Crystal	Functional	Remark	Formation energy per atom [eV per atom]
amorphous Te₀.₈Sb₀.₁₅Ge₀.₀₅	ML-r2SCAN+D3	a learned potential made the glass	0.06
amorphous Co25Te75	ML-r2SCAN+D3	a learned potential made the glass	-0.27